Surrogate-model predictions

At the ML-estimated r2SCAN+rVV10 level, R-3m PtTe(0001) on C2/m As2Te3(100) (remark: this method failed a lab check: work of separation) shows a work of separation (WoS) of 0.28 J m⁻². According to ML-estimated r2SCAN+rVV10, TaAs₂(201̄) on GdNbO₄(110) (remark: this method failed a lab check: work of separation) has a work of separation (WoS) of 0.63 J m⁻². According to ML-estimated r2SCAN+rVV10, Pt₂Si(101) on Y₂BiO₂(101) has a work of separation (WoS) of 1.57 J m⁻². At the ML-estimated r2SCAN+rVV10 level, Ni(111) on rhombohedral Ga₂O₃(0001) (remark: this method failed a lab check: work of separation) shows a work of separation (WoS) of 1.54 J m⁻². According to ML-estimated r2SCAN+rVV10, I4/mmm MoSi2(101) on Cmcm NiB(110) has a work of separation (WoS) of 3.39 J m⁻². At the ML-estimated r2SCAN+rVV10 level, TiSi₂(001) [Cmcm] on Ru(101̄1) shows a work of separation (WoS) of 4.81 J m⁻². According to ML-estimated r2SCAN+rVV10, Pb(100) on AlP(110) (remark: this method failed a lab check: work of separation) has a work of separation (WoS) of 0.65 J m⁻². According to ML-estimated r2SCAN+rVV10, Pm-3m MgAg(111) on P-3m1 ZrS2(0001) (remark: this method failed a lab check: work of separation) has a work of separation (WoS) of 1.11 J m⁻². According to ML-estimated r2SCAN+rVV10, Y₂C₃(100) on ErAs(100) has a work of separation (WoS) of 1.52 J m⁻². At the ML-estimated r2SCAN+rVV10 level, FeP₂(001) on LiCoO₂(0001) shows a work of separation (WoS) of 1.25 J m⁻². According to ML-estimated r2SCAN+rVV10, P63/mmc Ti(10-10) on Pm-3m LuMg(111) has a work of separation (WoS) of 3.14 J m⁻². At the ML-estimated r2SCAN+rVV10 level, Mo₂N(100) on TlSbTe₂(0001) (remark: this method failed a lab check: work of separation) shows a work of separation (WoS) of 0.86 J m⁻². At the ML-estimated r2SCAN+rVV10 level, Fm-3m Ca(111) on Pm-3m VIr3(111) shows a work of separation (WoS) of 2.84 J m⁻². According to ML-estimated r2SCAN+rVV10, the TiAl(101)–RuB₂(210) (ruthenium diboride type) interface (remark: this method has passed no lab check, and failed one on pairs that react) has an interfacial cleavage energy of 3.95 J m⁻². According to ML-estimated r2SCAN+rVV10, HoHg(111) on Ti₅Te₄(110) has a work of separation (WoS) of 1.47 J m⁻². At the ML-estimated r2SCAN+rVV10 level, P42/nmc ZrO2(101) on P21/c PrCuS2(001) shows a work of separation (WoS) of 0.98 J m⁻². At the ML-estimated r2SCAN+rVV10 level, IrGe(011) on Rh(100) shows a work of separation (WoS) of 3.64 J m⁻². At the ML-estimated r2SCAN+rVV10 level, Al(111) on MgAl₂Se₄(0001) (remark: this method failed a lab check: work of separation) shows a work of separation (WoS) of 0.26 J m⁻². At the ML-estimated r2SCAN+rVV10 level, Mn₂Au(001) on MnF₂(101) (remark: this method failed a lab check: work of separation) shows a work of separation (WoS) of 1.34 J m⁻². According to ML-estimated r2SCAN+rVV10, Fm-3m TaC(100) on Pm-3m LaPd3(100) has a work of separation (WoS) of 2.63 J m⁻². At the ML-estimated r2SCAN+rVV10 level, Ca₃SnO(100) on ZnAl₂S₄(100) shows a work of separation (WoS) of 1.24 J m⁻². According to ML-estimated r2SCAN+rVV10, KDyS₂(101̄4) on Nb₂O₅(100) has a work of separation (WoS) of 0.73 J m⁻². At the ML-estimated r2SCAN+rVV10 level, Nb₂₁S₈(100) on MoSe₂(0001) (remark: this method failed a lab check: work of separation) shows a work of separation (WoS) of 1 J m⁻². At the ML-estimated r2SCAN+rVV10 level, I4/mcm CuAl2(110) on Pm-3m VTc(110) shows a work of separation (WoS) of 3.83 J m⁻². At the ML-estimated r2SCAN+rVV10 level, V₃B₄(001) on Si(110) (remark: this method failed a lab check: work of separation) shows a work of separation (WoS) of 4.03 J m⁻². At the ML-estimated r2SCAN+rVV10 level, Pnma TiB(101) on P6/mmm AlB2(0001) shows a work of separation (WoS) of 5.45 J m⁻². According to ML-estimated r2SCAN+rVV10, CdSiAs₂(110) on AlAs(110) has a work of separation (WoS) of 1.63 J m⁻². According to ML-estimated r2SCAN+rVV10, FeRh(110) on Zn₂SnO₄(001) [spinel (100)] (remark: this method failed a lab check: work of separation) has a work of separation (WoS) of 2.24 J m⁻². According to ML-estimated r2SCAN+rVV10, WC(101̄1) on Nb₂AlC(0001) has a work of separation (WoS) of 5.51 J m⁻². According to ML-estimated r2SCAN+rVV10, Pm-3m VIr3(110) on C2/c Y2MoO6(010) (remark: this method failed a lab check: work of separation) has a work of separation (WoS) of 2.33 J m⁻². At the ML-estimated r2SCAN+rVV10 level, NbP(101) on HfTe₂(0001) shows a work of separation (WoS) of 0.55 J m⁻². According to ML-estimated r2SCAN+rVV10, MgPd(110) on ZrNi₃(101̄1) has a work of separation (WoS) of 3.28 J m⁻².